These notes report only estimates from a machine-learned model of what the named methods would give, not calculations or measurements. Some random noise has been added.

For an overlayer of Sc (0001) on B-terminated ZrB₂ (0001) (aluminium diboride type) with a sheet density of 1.2e15 O atoms per cm² at the buried interface (remark: this method has passed no lab check, and failed one on pairs that react), the ML-predicted r2SCAN+rVV10 work of separation (relaxed, with the impurity staying on whichever surface gives the lower energy) is 6.9 J m⁻².
System: the Au (111)/MoN-terminated MoN (112̄0) (δ-MoN type) junction incorporating 11.6 atoms/nm² of Cl (remark: not checked against measurements); functional: ML-predicted r2SCAN meta-GGA; relaxed work of separation (cost per unit area of detaching the film, with the impurity on the more favourable face): about 0.7 J m⁻².
For RuAl (110) on ReB₂ (112̄0) (rhenium diboride type) with 4.0 atoms of O per square nanometre where the two meet (remark: this method has passed no lab check, and failed one on pairs that react), the relaxed work of adhesion at the ML-predicted r2SCAN+rVV10 level of theory is 3.4 J m⁻².
Evaluating the work of separation after relaxation for a film of Rh (111) on WO₃ (010) (monoclinic tungsten trioxide type) with F impurities at 3.6e14 cm⁻² at the interface (remark: this method failed a lab check: a work of adhesion's change between two substrates) with ML-predicted r2SCAN+rVV10 gives about 1.38 J m⁻².
For an overlayer of Fe (110) on NiGe (011) (MnP type) with Cl at 0.42 monolayer coverage at the buried interface (remark: this method has passed no lab check, and failed one on pairs that react), the work of adhesion (energy per area to part the interface into relaxed surfaces, leaving the impurity where the energy is lower) at the ML-predicted r2SCAN+rVV10 level of theory is about 0.54 J m⁻².
The ML-predicted r2SCAN meta-GGA functional places the work of adhesion (energy per area to part the interface into relaxed surfaces, leaving the impurity where the energy is lower) for La-terminated La₂SiO₅ (010) (X1 oxyorthosilicate type) coated with In (101), with 0.92 ML of Mg at the boundary (remark: not checked against measurements) at 1.1 J m⁻².
Entry for a film of Ir (111) on ZrO₂ (111) (baddeleyite structure) with F at a coverage of 0.19 ML at the interface (remark: not checked against measurements): ML-predicted r2SCAN meta-GGA relaxed work of separation (cost per unit area of detaching the film, with the impurity on the more favourable face) = 0.8 J m⁻².
